pectolite (NaCa$_2$Si$_3$O$_8$(OH)), Al$_{\mathrm{Si}}$ defect
functional: ML-r2SCAN with HSE06 band edges
remark: further charges may be stable
(0/-1) CTL above the VBM: 1.7 eV

Mg$_{15}$Te$_4$Se$_{11}$ [P2$_1$/c, No. 14], Cl$_{\mathrm{Se}}$ defect
functional: ML-HSE06
remark: further charges may be stable
(0/-1) CTL above the VBM: 2.4 eV